tungsten containing dissolved thallium at 400 kelvin; ML-DFT (r2SCAN); grain-boundary segregation free energy ΔG_seg -1.9 eV
silver containing dissolved oxygen at 900 kelvin; ML-DFT (r2SCAN); grain-boundary segregation free energy ΔG_seg -0.3 eV
nickel containing dissolved sulfur at 450 kelvin; ML-DFT (r2SCAN); grain-boundary segregation free energy ΔG_seg -1.3 eV
Mg in Ni at 900 K; ML-DFT (r2SCAN); grain-boundary segregation free energy ΔG_seg -0.5 eV